Estimates, from a fitted model

For each compound: ML-estimated Poisson's ratio; ML-estimated Debye temperature [K]; ML-estimated total thermal conductivity [W m⁻¹ K⁻¹]; ML-estimated shear modulus μ [GPa]
Na2CrSe4 | 0.31 174 1.0 7.8
Tl2S9P2 (R3) | 0.28 167 0.9 8.2
RhFe3Sr2O8 | 0.31 418 3.1 53
Ti2BS | 0.20 651 31 110
Mn3N | 0.24 484 12 90
TaOF3 | 0.23 323 2.7 45.1
Gd2Eu4O9 | 0.28 358 3.6 58
La0.8Ho2.2NbO7 | 0.26 433 0.9 76